Surrogate-model predictions

formula	space group	case	method	remark	result
HfZrO4	-	Cr_int^+2, ordered ferroelectric	surrogate HSE06	-	migration barrier 2.39 eV
α-quartz SiO2	-	Sc-on-Si substitution and a single Se atom replacing O side by side	surrogate HSE06	-	charge-conserving binding energy for Sc_Si(+1) + Se_O(+2) + h⁺ → Sc_Si–Se_O(+4) 4.58 eV
sapphire (Al2O3)	-	nearest-neighbour pair of Se on the O sublattice and substitutional Be on the Al site	ML-estimated HSE06	-	binding energy (positive if they attract) (Be_Al(0) + Se_O(+2) → Be_Al–Se_O(+2)) 2.32 eV
wurtzite AlN	-	Zr-on-Al substitution directly beside substitutional As on the N site	surrogate HSE06	shallow levels aren't counted	position of the +3/+2 level above the VBM 0.32 eV
Ga2O3	C2/m	Sc_int [+3], β-phase	ML-estimated r2SCAN	-	migration energy 0.89 eV
monoclinic ZrO2	P21/c	W_Zr-Co_i complex	surrogate HSE06	-	binding energy (positive if they attract) (W_Zr(+1) + Co_i(+1) → W_Zr–Co_i(+2)) 0.14 eV
orthorhombic Si2N2O	-	complex of B on the Si sublattice and the Y-on-Si substitution at nearest-neighbour separation	ML-predicted HSE06	-	binding energy, neutral complex from neutral partners 1.37 eV
4H-SiC	-	Cu on the Si site paired with Ti replacing a Si atom	ML-estimated HSE06	shallow levels aren't counted	ε(0/-1) above the valence band maximum 0.49 eV